- BaSn0.25Ti0.75O3/NaSbO3 heterojunction, coherently strained to (001)-oriented SrSnO3: an ML model of a dielectric-dependent hybrid + SOC (remark: this method failed a lab check) conduction band offset (NaSbO3 relative to BaSn0.25Ti0.75O3) -1.22 eV
- LaAl0.75Sc0.25O3/Sr0.5Pb0.5SnO3 heterojunction, coherently strained to (001)-oriented PbSnO3: an ML model of a dielectric-dependent hybrid + SOC (remark: this method failed a lab check) conduction band offset (Sr0.5Pb0.5SnO3 relative to LaAl0.75Sc0.25O3) -2.23 eV
- Ca0.5Pb0.5TiO3/KNbO3 heterojunction, coherently strained to (001)-oriented GdScO3: an ML model of a dielectric-dependent hybrid + SOC (remark: this method failed a lab check) conduction band offset (KNbO3 relative to Ca0.5Pb0.5TiO3) -0.62 eV
- PbHf0.25Sn0.75O3/PbSn0.5Ti0.5O3 heterojunction, coherently strained to (001)-oriented CaZrO3: an ML model of a dielectric-dependent hybrid + SOC (remark: this method failed a lab check) conduction band offset (PbSn0.5Ti0.5O3 relative to PbHf0.25Sn0.75O3) 0.01 eV